Estimated by a model fitted to DFT

AlSb(110)/Ba$_3$Nb$_2$O$_8$(0001) by ML-predicted r2SCAN+rVV10 -> ideal work of separation 0.44 J/m2
SmRh(110)/Hf$_3$Ge$_2$(100) by ML-predicted r2SCAN+rVV10 -> ideal work of separation 3.08 J/m2
ZrN(100)/V$_3$Sn(100) by ML-predicted r2SCAN+rVV10 -> ideal work of separation 3 J/m2
Cu$_2$GeTe$_3$(010)/Al(111) by ML-predicted r2SCAN+rVV10 -> ideal work of separation 0.89 J/m2
TaN(10$\bar{1}$0) [P$\bar{6}$m2]/CeO$_2$(111) by ML-predicted r2SCAN+rVV10 (remark: this method failed a lab check: work of separation) -> ideal work of separation 1.3 J/m2
LuS(100)/TiAl$_3$(001) by ML-predicted r2SCAN+rVV10 -> ideal work of separation 2.66 J/m2
Hf(10$\bar{1}$1)/Mo$_2$N(001) by ML-predicted r2SCAN+rVV10 -> ideal work of separation 4.53 J/m2
Si(100)/KTaO$_3$(110) by ML-predicted r2SCAN+rVV10 -> ideal work of separation 1.71 J/m2
AcH$_2$(111)/Nb$_3$Au(111) by ML-predicted r2SCAN+rVV10 -> ideal work of separation 2.63 J/m2
Sn(100) deposited on molybdenum disilicide-type MoSi$_2$(001) by ML-predicted r2SCAN+rVV10 (remark: this method has passed no lab check, and failed one on pairs that react) -> ideal work of separation 1.59 J/m2
InF$_3$(01$\bar{1}$2)/Ta$_3$N$_5$(001) by ML-predicted r2SCAN+rVV10 -> ideal work of separation 1.2 J/m2
Pm-3m YB6(111) on P63/mmc V2AlC(0001) by ML-predicted r2SCAN+rVV10 -> ideal work of separation 4.44 J/m2
Pm-3m TiIr3(111) on P63/mmc Os(10-11) by ML-predicted r2SCAN+rVV10 -> ideal work of separation 6.33 J/m2
Nb(111)/AuZn(100) by ML-predicted r2SCAN+rVV10 -> ideal work of separation 3.87 J/m2
I-42d CdSiAs2(110) on Pna21 BiInO3(100) by ML-predicted r2SCAN+rVV10 -> ideal work of separation 1.39 J/m2
P63/mmc Mo2GaC(0001) on P63/mmc YSF(10-10) by ML-predicted r2SCAN+rVV10 (remark: this method failed a lab check: work of separation) -> ideal work of separation 1.46 J/m2
CoGe$_2$(110)/La$_4$Ti$_3$O$_{12}$(01$\bar{1}$2) by ML-predicted r2SCAN+rVV10 (remark: this method failed a lab check: work of separation) -> ideal work of separation 1.01 J/m2
Al(111)/Sc$_5$Ge$_3$(0001) by ML-predicted r2SCAN+rVV10 -> ideal work of separation 2.07 J/m2
tetragonal ZrO$_2$(001)/B(01$\bar{1}$2) by ML-predicted r2SCAN+rVV10 -> ideal work of separation 3.1 J/m2
TiAl(110)/InGaP$_2$(100) [zincblende (110)] by ML-predicted r2SCAN+rVV10 (remark: this method failed a lab check: work of separation) -> ideal work of separation 2.05 J/m2
Pm-3m YbHg(110) on R-3m Sb2Te2Se(0001) by ML-predicted r2SCAN+rVV10 (remark: this method failed a lab check: work of separation) -> ideal work of separation 1.07 J/m2
MgSc$_2$S$_4$(110)/RbDyO$_2$(10$\bar{1}$4) by ML-predicted r2SCAN+rVV10 -> ideal work of separation 0.83 J/m2
MgB$_2$(10$\bar{1}$0)/LiGa(110) by ML-predicted r2SCAN+rVV10 -> ideal work of separation 2.4 J/m2
Nb$_3$Te(111)/IrSi(010) by ML-predicted r2SCAN+rVV10 -> ideal work of separation 3.76 J/m2
V$_3$Sb(110)/Yb(111) by ML-predicted r2SCAN+rVV10 -> ideal work of separation 2.51 J/m2
SnS(100)/Ca$_2$AsI(0001) by ML-predicted r2SCAN+rVV10 -> ideal work of separation 0.21 J/m2
Zr(0001)/NbBO$_4$(100) by ML-predicted r2SCAN+rVV10 (remark: this method failed a lab check: work of separation) -> ideal work of separation 3.46 J/m2
FeNi$_3$(100)/SrMg$_2$N$_2$(10$\bar{1}$1) by ML-predicted r2SCAN+rVV10 (remark: this method failed a lab check: work of separation) -> ideal work of separation 1.21 J/m2
P63/mmc Na3As(0001) on R-3m Ca2PI(0001) by ML-predicted r2SCAN+rVV10 -> ideal work of separation 0.22 J/m2
Nb$_3$Te(110)/Tm$_2$O$_3$(110) by ML-predicted r2SCAN+rVV10 (remark: this method failed a lab check: work of separation) -> ideal work of separation 2.6 J/m2
Cd(0001) deposited on delafossite-type PtCoO$_2$(01$\bar{1}$2) by ML-predicted r2SCAN+rVV10 (remark: this method has passed no lab check, and failed one on pairs that react) -> ideal work of separation 1.44 J/m2
Mo$_2$GaC(0001)/MgAl$_2$C$_2$(0001) by ML-predicted r2SCAN+rVV10 (remark: this method failed a lab check: work of separation) -> ideal work of separation 2.94 J/m2